Machine-learning estimates, not calculations

I4/m Ti5Se4(100) on P-62m Pd2Ge(10-10) was studied in ML-predicted r2SCAN+rVV10, where its work of separation equals 1.31 J/m². a film of Ba2HfS4(001) on SiC(100) (F-43m) was studied in ML-predicted r2SCAN+rVV10, where its work of separation equals 1.64 J/m². Within ML-predicted r2SCAN+rVV10, a film of Zr5Al3C(10-10) on HfGe2(010) is found to have a work of separation of 3.14 J/m². Within ML-predicted r2SCAN+rVV10, a film of Ca(111) on Gd3BiO3(001) (remark: this method failed a lab check: work of separation) is found to have a work of separation of 1.71 J/m².